C18H32CdN6O8(100) surface in C2
functional: ML-r2SCAN+rVV10
ionisation energy: 5.52 eV

InF3(01-12) surface in R-3c
functional: ML-r2SCAN meta-GGA
ionisation energy: 9.62 eV

AgCdInS3(010) surface in Cm
functional: ML-r2SCAN meta-GGA
ionisation energy: 5.95 eV

Ba6Co3BiW2O15(2-1-11) surface in P3
functional: ML-r2SCAN+U
ionisation energy: 3.44 eV

Th2N2Te in P-3m1, (01-13) surface
functional: ML-r2SCAN meta-GGA
ionisation energy: 4.27 eV

Cd2GeS4(100) surface in Fd-3m
functional: ML-r2SCAN+rVV10
ionisation energy: 6.11 eV

AgLaNb2O7(001) surface in I-4m2
functional: ML-r2SCAN meta-GGA
ionisation energy: 5.97 eV

GeF4 in I4/mmm, (001) surface
functional: ML-r2SCAN+rVV10
ionisation energy: 10.27 eV

MgRu2Se5(111) surface in Pca21
functional: ML-r2SCAN+rVV10
ionisation energy: 4.90 eV

CdP2O6(310) surface in I41/amd
functional: ML-r2SCAN+U
ionisation energy: 8.17 eV

NaBiO3(0001) surface in R-3
functional: ML-r2SCAN+rVV10
ionisation energy: 6.18 eV

CaAlON in Pca21, (010) surface
functional: ML-r2SCAN meta-GGA
ionisation energy: 2.86 eV

CdVO(PO4) in Pna21, (100) slab
functional: ML-r2SCAN meta-GGA
ionisation energy: 5.12 eV

Rb3Er2SbS6(10-1) surface in C2/m
functional: ML-r2SCAN meta-GGA
remark: 4f levels left out
ionisation energy: 4.35 eV

LuBi2O4Cl(001) surface in P4/mmm
functional: ML-r2SCAN+rVV10
ionisation energy: 6.99 eV

CdGa4Sb4S(11-20) surface in R3m
functional: ML-r2SCAN+rVV10
ionisation energy: 4.92 eV